Surrogate-model predictions

- Cu(100)/BaO2(001) interface: ML-r2SCAN+rVV10 (remark: this method failed a lab check: work of separation) work of separation 0.89 J/m²
- PtS(101)/trigonal GeO2(10-11) interface: ML-r2SCAN+rVV10 work of separation 1.33 J/m²
- RhSi(111)/MgI2(0001) interface: ML-r2SCAN+rVV10 (remark: this method failed a lab check: work of separation) work of separation 0.52 J/m²
- K2Te(110)/AlGaAs2(100) [zincblende (110)] interface: ML-r2SCAN+rVV10 work of separation 0.61 J/m²
- TmIn3(100)/BaCl2(100) interface: ML-r2SCAN+rVV10 (remark: this method failed a lab check: work of separation) work of separation 0.8 J/m²
- P63/mmc C(0001) on P63/mmc NbSe2(0001): ML-r2SCAN+rVV10 work of separation 0.33 J/m²
- BaPd(010)/InSb(110) interface: ML-r2SCAN+rVV10 (remark: this method failed a lab check: work of separation) work of separation 1.12 J/m²
- AlB2(10-11)/RbDyO2(10-11) interface: ML-r2SCAN+rVV10 (remark: this method failed a lab check: work of separation) work of separation 0.6 J/m²
- CoGa(110)/Pt(100) interface: ML-r2SCAN+rVV10 work of separation 4.28 J/m²
- Re(0001)/Ti2O(10-10) interface: ML-r2SCAN+rVV10 work of separation 5.35 J/m²
- BaGeO3(001)/PtF4(010) interface: ML-r2SCAN+rVV10 work of separation 1.26 J/m²
- Li(110)/Pd3Te2(010) interface: ML-r2SCAN+rVV10 work of separation 2.09 J/m²
- La2BiO2(101)/AlP(100) interface: ML-r2SCAN+rVV10 (remark: this method failed a lab check: work of separation) work of separation 1.52 J/m²
- KSmS2(0001)/hexagonal MoS2(0001) interface: ML-r2SCAN+rVV10 work of separation 0.26 J/m²
- I4/mcm Pt3Ge(101) on R-3c Ga2O3(01-12): ML-r2SCAN+rVV10 (remark: this method failed a lab check: work of separation) work of separation 1.55 J/m²
- Cs(100)/CaCl2(110) interface: ML-r2SCAN+rVV10 (remark: this method failed a lab check: work of separation) work of separation 0.3 J/m²
- Ce(111)/Al-terminated γ-LiAlO2-type LiAlO2(101) interface: ML-r2SCAN+rVV10 (remark: this method failed a lab check: a work of adhesion's change between two substrates) work of separation 2.13 J/m²
- ZrSi2(021)/TlInTe2(100) interface: ML-r2SCAN+rVV10 (remark: this method failed a lab check: work of separation) work of separation 0.69 J/m²
- Pm-3m YAg(110) on P4/mmm NbRu(110): ML-r2SCAN+rVV10 work of separation 3.2 J/m²
- FePt(101)/In2Si2O7(110) interface: ML-r2SCAN+rVV10 (remark: this method failed a lab check: work of separation) work of separation 1.35 J/m²
- CuAu3(111)/SrHg(100) interface: ML-r2SCAN+rVV10 work of separation 2.29 J/m²
- Pm-3m TbZn(110) on P42/mnm MoO2(001): ML-r2SCAN+rVV10 work of separation 2.88 J/m²
- Pm-3m AuZn(100) on R-3m BaTiF6(11-20): ML-r2SCAN+rVV10 (remark: this method failed a lab check: work of separation) work of separation 0.46 J/m²
- OsSb2(010)/BaSb2O6(11-20) interface: ML-r2SCAN+rVV10 work of separation 1.15 J/m²